# Learned estimates of DFT results (not simulated directly)

ML-r2SCAN run on SrSc12O19 in #186 (remark: without LO-TO splitting) finished: top optical phonon = 734 cm⁻¹